| Crystal | Space group | Theory | Estimated band gap [eV] |
|---|---|---|---|
| Ge₄SiS₈ | R-3m, no. 166 | ML-HSE06 hybrid DFT | 0.00 |